The (111) facet of TaFe10Co5Ni18 (P1, #1) was studied in ML-r²SCAN, where its azimuthally averaged tensile surface stress equals 2.13 N/m. The (110) surface of SrB2Se4 (C2/c) was studied in ML-r²SCAN, where its azimuthally averaged tensile surface stress equals 0.42 N/m. Within ML-r²SCAN+rVV10, the (01-13) facet of V2MoSe2S4 (P3m1, #156) is found to have an azimuthally averaged tensile surface stress of 0.46 N/m. Within ML-r²SCAN, the (231) facet of Hf5Sb4 (I4/m, #87) is found to have an azimuthally averaged tensile surface stress of 0.58 N/m. Within ML-r²SCAN, the (100) facet of CaRhGa2 (Cmcm, #63) is found to have an azimuthally averaged tensile surface stress of 0.85 N/m. The (001) facet of Ti3VC2 (Imma, #74) was studied in ML-r²SCAN, where its azimuthally averaged tensile surface stress equals 1.03 N/m. Within ML-r²SCAN+rVV10, the (010) facet of Cd2ZnTe3 (Cc, #9) is found to have an azimuthally averaged tensile surface stress of 0.27 N/m. Within ML-r²SCAN, the (101) surface of K2LiVO4 (C2/m) is found to have an azimuthally averaged tensile surface stress of 0.19 N/m.